Surrogate-model predictions

Within surrogate r²SCAN+rVV10, a hexagonal NbN (10-10)/rhombohedral B$_{13}$C$_2$ (01-15) stack is found to have a work of separation W$_{sep}$ of 2.9 J m⁻².

Within surrogate r²SCAN+rVV10, a cubic ThTe (110)/orthorhombic CuTe (001) stack is found to have a work of separation W$_{sep}$ of 1.1 J m⁻².

a cubic CoSi (110)/tetragonal Nb$_5$Te$_4$ (110) stack was studied in surrogate r²SCAN+rVV10, where its work of separation W$_{sep}$ equals 1.1 J m⁻².

Pnma Ni2Ge(101) on Im-3m Ta(110) was studied in surrogate r²SCAN+rVV10, where its work of separation W$_{sep}$ equals 4.5 J m⁻².

Within surrogate r²SCAN+rVV10, P6/mmm TiB2(0001) on P42/mnm GeO2(101) (remark: this method failed a lab check: work of separation) is found to have a work of separation W$_{sep}$ of 5.6 J m⁻².

a rhombohedral RbHoO$_2$ (0001)/hexagonal MoSe$_2$ (0001) stack was studied in surrogate r²SCAN+rVV10, where its work of separation W$_{sep}$ equals 0.3 J m⁻².

P63/mmc Zr3Al3C5(0001) on Pm-3m Pd3Sn(111) was studied in surrogate r²SCAN+rVV10, where its work of separation W$_{sep}$ equals 3.2 J m⁻².

a cubic Ag (111)/monoclinic MoO$_2$ (010) stack was studied in surrogate r²SCAN+rVV10, where its work of separation W$_{sep}$ equals 0.8 J m⁻².

Within surrogate r²SCAN+rVV10, a TiSi$_2$ (001) (Cmcm)/orthorhombic Ti$_9$Se$_2$ (010) stack is found to have a work of separation W$_{sep}$ of 2.7 J m⁻².

I4/m Nb5Te4(110) on I4/mmm TiAl3(001) was studied in surrogate r²SCAN+rVV10, where its work of separation W$_{sep}$ equals 1.8 J m⁻².

a rhombohedral Ga$_2$O$_3$ (10-11)/hexagonal MgTe (10-10) stack was studied in surrogate r²SCAN+rVV10, where its work of separation W$_{sep}$ equals 1.3 J m⁻².

an orthorhombic Ru$_2$Si (100)/hexagonal MoS$_2$ (0001) stack was studied in surrogate r²SCAN+rVV10 (remark: this method failed a lab check: work of separation), where its work of separation W$_{sep}$ equals 1.7 J m⁻².

a tetragonal FePt (100)/tetragonal RuO$_2$ (110) stack was studied in surrogate r²SCAN+rVV10, where its work of separation W$_{sep}$ equals 2.8 J m⁻².

Within surrogate r²SCAN+rVV10, Pnma SrY2O4(001) on Pm-3m KMgF3(110) is found to have a work of separation W$_{sep}$ of 1.1 J m⁻².

a cubic LaRu$_2$ (111)/cubic LaMg (100) stack was studied in surrogate r²SCAN+rVV10, where its work of separation W$_{sep}$ equals 2.6 J m⁻².

an orthorhombic Pt$_2$Ge$_3$ (100)/cubic TaN (100) stack was studied in surrogate r²SCAN+rVV10, where its work of separation W$_{sep}$ equals 2.2 J m⁻².

a monoclinic Ta$_2$Te$_3$ (20-1)/cubic ErMg (111) stack was studied in surrogate r²SCAN+rVV10, where its work of separation W$_{sep}$ equals 1.7 J m⁻².

Within surrogate r²SCAN+rVV10, a hexagonal Ru (0001)/tetragonal HfSiS (001) stack is found to have a work of separation W$_{sep}$ of 2 J m⁻².

Within surrogate r²SCAN+rVV10, a cubic Nb (100)/cubic Ni$_3$Ge (100) stack is found to have a work of separation W$_{sep}$ of 4.9 J m⁻².

Within surrogate r²SCAN+rVV10, a hexagonal ZrB$_2$ (11-20)/cubic SrSe (100) stack (remark: this method failed a lab check: work of separation) is found to have a work of separation W$_{sep}$ of 1.1 J m⁻².

Within surrogate r²SCAN+rVV10, a cubic PtAl (110)/trigonal La$_2$O$_3$ (01-11) stack (remark: this method failed a lab check: work of separation) is found to have a work of separation W$_{sep}$ of 1.6 J m⁻².

Within surrogate r²SCAN+rVV10, a cubic Rh$_2$P (111)/tetragonal FePd (101) stack is found to have a work of separation W$_{sep}$ of 2.9 J m⁻².

a hexagonal ZrTe (10-10)/cubic RuSe$_2$ (100) stack was studied in surrogate r²SCAN+rVV10 (remark: this method failed a lab check: work of separation), where its work of separation W$_{sep}$ equals 0.5 J m⁻².

Within surrogate r²SCAN+rVV10, I4/mcm Mo5Ge3(110) on P3121 AlAsO4(10-12) (remark: this method failed a lab check: work of separation) is found to have a work of separation W$_{sep}$ of 2.9 J m⁻².

a HfO$_2$ (110) (Pca2$_1$)/cubic BaTe (100) stack was studied in surrogate r²SCAN+rVV10, where its work of separation W$_{sep}$ equals 1.2 J m⁻².

a tetragonal WO$_3$ (001)/orthorhombic La$_2$TiO$_5$ (100) stack was studied in surrogate r²SCAN+rVV10, where its work of separation W$_{sep}$ equals 1.5 J m⁻².

Within surrogate r²SCAN+rVV10, a cubic LaMg$_2$ (111)/cubic LiGa (100) stack is found to have a work of separation W$_{sep}$ of 1.7 J m⁻².

Within surrogate r²SCAN+rVV10, a hexagonal Er (10-10)/tetragonal HfH$_2$ (101) stack is found to have a work of separation W$_{sep}$ of 2.4 J m⁻².

Within surrogate r²SCAN+rVV10, a tetragonal Nb$_3$Si$_2$ (111)/tetragonal TiAl$_3$ (001) stack is found to have a work of separation W$_{sep}$ of 3.4 J m⁻².

Pm-3n Nb3Au(100) on Pm-3m Sr3SnO(110) was studied in surrogate r²SCAN+rVV10, where its work of separation W$_{sep}$ equals 1.5 J m⁻².

Within surrogate r²SCAN+rVV10, Fd-3m Pd13Te3(100) on P4/mmm CuAu(101) is found to have a work of separation W$_{sep}$ of 2.7 J m⁻².

a tetragonal MoO$_2$ (100)/orthorhombic SrCaSi (001) stack was studied in surrogate r²SCAN+rVV10 (remark: this method failed a lab check: work of separation), where its work of separation W$_{sep}$ equals 1.9 J m⁻².